ML estimates.

When monoclinic CaCo2O4 (space group P2/m) is calculated with ML-HSE, the estimated band gap is 3.64 eV. When monoclinic Fe18H18O4S2 (space group C2) is calculated with ML-HSE, the estimated band gap is 1.27 eV.